At the ML-r2SCAN level, Ga2TiO5 [R-3c] shows an ε$_∞$ of 4.85.
At the ML-HSE06 level, monoclinic Al$_2$Cs$_2$O$_9$TeTi [P2$_1$/m, #11] shows an ε$_∞$ of 2.96.